Estimates, from a fitted model

For each compound: ML-estimated shear modulus μ [GPa]; ML-estimated Debye temperature [K]; ML-estimated atomic volume Ω [Å³ per atom]; ML-estimated highest phonon frequency [meV]
Re0.02Bi1.98O3 29.3, 227, 16.55, 77.6
GdO 82, 366, 14.79, 36.4
NbLa [Im-3m] 20.3, 167, 26.9, 19.2
Pt5Si2 65, 258, 14.53, 50.3
VRhPd 96, 393, 13.87, 31.2
ZrC0.8703Ge0.0967 149, 654, 13.82, 75.9
Ca0.3Sr0.7Co1.96As2 40.8, 272, 17.90, 34.5
Sb0.92Sn0.08 20.2, 191, 30.4, 19.1
Co0.55Cu0.45As2O4 20.5, 297, 14.13, 103
Ho10In20Pt9 40.9, 226, 21.7, 23.6
Hf3GaNO 101, 343, 14.20, 70.4
Na3TlF6 [Fd-3] 19.3, 297, 13.89, 60.9
Cu2O7 21.0, 321, 12.21, 122
BiSi3 32.2, 260, 22.7, 56.7
Mg2Si0.308Ge0.132Sn0.55Bi0.01 38.3, 405, 23.8, 33.7
Ni2H2Cr2O7 57, 519, 9.41, 217
Ti2AlC0.63N0.37 121, 717, 13.50, 82.2
Ca2Ti0.7Ru0.3O4 71, 546, 12.12, 92.8
RuMg2 39.7, 342, 17.25, 42.1
VZn2Ir 61, 309, 13.88, 32.8
Mg2SiH2O5 44.0, 600, 9.93, 371
HfMgN2 154, 570, 11.11, 76.0
Fe0.99Co0.01 80, 466, 11.79, 37.3
NaHgPO4 27.8, 305, 12.79, 131